Machine-learning estimates, not calculations

Formula & Symmetry & System & Method & Remark & Result \\
\hline
sinoite (Si2N2O) & - & vacancy of O next to interstitial N & surrogate HSE06 & - & complex binding energy for total charge +1 3.17 eV \\
Si-I & - & Zn on Si's site next to interstitial Mn & ML-predicted HSE06 & - & binding energy (positive if they attract) (between neutral defects) 2.65 eV \\
zinc-blende InP & - & Se on P's site next to W on In's site & ML-predicted HSE06 & shallow levels aren't counted & +1/0 level, VBM-referenced 1.27 eV \\
SiO2 & P3221 & interstitial Zn diffusion, α-quartz, charge +1 & surrogate r2SCAN & - & activation energy for migration 0.07 eV \\
hexagonal La2O3 & P-3m1 & S substituting for O paired with one C atom in place of a host O atom at nearest-neighbour distance & ML-estimated HSE06 & - & binding energy for C_O(-2) + S_O(0) → C_O–S_O(-2) 0.26 eV \\
CuAu-I ordered InGaAs2 & - & substitutional Zn on the Ga sublattice beside an O_As substitution, an ordered alloy & ML-predicted HSE06 & - & binding energy for O_As(+1) + Zn_Ga(-1) → O_As–Zn_Ga(0) 0.69 eV \\
diamond & - & As substituting for C in the first coordination shell of interstitial F & ML-HSE06 & - & binding energy (positive if they attract) (As_C(+1) + F_i(-1) → As_C–F_i(0)) 0.89 eV \\
h-BN & - & Si-on-B substitution directly beside substitutional F on the N site & surrogate HSE06 & shallow levels aren't counted & +3/+1 level below the conduction band minimum 4.94 eV \\
polar orthorhombic HfO2 & - & B occupying one Hf site as a nearest neighbour of Lu substituting for Hf & ML-HSE06 & shallow levels aren't counted & energy of the 0/-2 transition above the valence band top 1.42 eV \\
2H-AlN & - & Na_i-Ni_i pair & ML-predicted HSE06 & - & fixed-charge binding energy for Na_i(+1) + Ni_i(0) → Na_i–Ni_i(+1) 0.26 eV \\
cubic GaP & - & S on P's site next to Se on P's site & ML-estimated HSE06 & - & binding energy evaluated at the conduction band's bottom -0.23 eV \\
α-Al2O3 & - & Re on Al's site next to Si on Al's site & surrogate HSE06 & - & binding energy for E_F pinned at the valence band's top -1.77 eV \\
zinc-blende GaSb & - & complex of substitutional In on the Ga sublattice and a C_i interstitial & ML-predicted HSE06 & - & binding energy (positive if they attract) (between neutral defects) 0.21 eV \\
zinc-blende GaAs & F-43m & one H atom in an interstitial position adjacent to the Hf-on-Ga substitution & ML-estimated HSE06 & - & defect-pair binding energy for Hf_Ga(+1) + H_i(-1) → Hf_Ga–H_i(0) 0.86 eV \\
zircon-type ZrSiO4 & - & Mg on Zr's site next to interstitial Na & ML-predicted HSE06 & - & binding energy of the complex formed via Mg_Zr(0) + Na_i(+1) → Mg_Zr–Na_i(+1) 0.58 eV \\
TiO2 & - & interstitially diffusing Pd carrying total charge +3, anatase & surrogate r2SCAN & - & activation energy for migration 1.21 eV \\